Estimates for ideal, clean interfaces

formula; functional; remark; work of separation [J/m²]
Fm-3m Au(100) on P6/mmm LaGa2(0001); surrogate r²SCAN+rVV10; -; 2.96
Li₂S (110)/SrTiO₃ (100) junction; surrogate r²SCAN+rVV10; -; 1.17
Fm-3m Rh(110) on Fm-3m CaF2(111); surrogate r²SCAN+rVV10; this method failed a lab check: work of separation; 0.6
I-43d Y2C3(110) on Pm-3m TbZn(110); surrogate r²SCAN+rVV10; -; 2.18
Pt₂Ge (10-11)/NbAs (001) junction; surrogate r²SCAN+rVV10; -; 3.96
LaRu₂ (110)/rhombohedral BaTiO₃ (11-20) junction; surrogate r²SCAN+rVV10; this method failed a lab check: work of separation; 1.93
Ti₂AlC (0001)/CoGa (110) junction; surrogate r²SCAN+rVV10; -; 4.48
P63/mmc Sr(10-11) on Pnma Cr3C2(001); surrogate r²SCAN+rVV10; -; 1.87
P42/mnm RuO2(100) on Pnma NiSi(001); surrogate r²SCAN+rVV10; -; 2.58
Ir₃Si (001)/DyH₂ (110) junction; surrogate r²SCAN+rVV10; -; 3.39
Ru (10-10)/RhTe (10-10) junction; surrogate r²SCAN+rVV10; -; 2.39
Os (0001) on top of ZnTiO₃ (0001); surrogate r²SCAN+rVV10; this method failed a lab check: a work of adhesion's change between two substrates; 1.29
TiSi (210)/Ac (111) junction; surrogate r²SCAN+rVV10; -; 2.1
ScB₂ (10-11)/YPtSb (100) junction; surrogate r²SCAN+rVV10; this method failed a lab check: work of separation; 2.62
P-6m2 ZrTe(11-20) on F-43m GaAs(100); surrogate r²SCAN+rVV10; this method failed a lab check: work of separation; 1.35
Cu₂O (111)/K₃As (10-10) junction; surrogate r²SCAN+rVV10; -; 0.72
AgYTe₂ (100)/BaZnF₄ (010) junction; surrogate r²SCAN+rVV10; -; 0.18
Co₂MnSi (111)/Ta₂Ni (211) junction; surrogate r²SCAN+rVV10; -; 5.11
Ta₂C (10-10)/Nb₂O₅ (001) junction; surrogate r²SCAN+rVV10; this method failed a lab check: work of separation; 3.53
Co₂Si (101)/HoRh (100) junction; surrogate r²SCAN+rVV10; -; 4.43
P4/mmm TaRu(110) on Cmcm ScGe(001); surrogate r²SCAN+rVV10; -; 3.13
Pnma SrZrO3(001) on Pm-3m CsHgF3(110); surrogate r²SCAN+rVV10; -; 1.58
A15 W (111)/La₂O₂Se (0001) junction; surrogate r²SCAN+rVV10; this method failed a lab check: work of separation; 2.8
Sn (100) on top of TiAl-terminated Ti₃AlC (111); surrogate r²SCAN+rVV10; this method has passed no lab check, and failed one on pairs that react; 2.71
TlCl (110)/SrH₂ (100) junction; surrogate r²SCAN+rVV10; -; 0.69
Ti₅Se₄ (100)/SrPd₅ (0001) junction; surrogate r²SCAN+rVV10; -; 2.04
R-3m CsICl2(01-12) on Immm Rb2PtS2(011); surrogate r²SCAN+rVV10; -; 0.33
Cs₂TeCl₆ (110)/BiSe₂ (100) junction; surrogate r²SCAN+rVV10; -; 0.27
ScSb (100)/Ca₄Sb₂O (001) junction; surrogate r²SCAN+rVV10; this method failed a lab check: work of separation; 0.54
Fm-3m TbAs(100) on Ima2 Sr2In2O5(100); surrogate r²SCAN+rVV10; this method failed a lab check: work of separation; 2.26
Nb₃Sn (110)/TiNiSn (110) junction; surrogate r²SCAN+rVV10; this method failed a lab check: work of separation; 3.78
NdPt₂ (111)/VRh₃ (111) junction; surrogate r²SCAN+rVV10; -; 3.82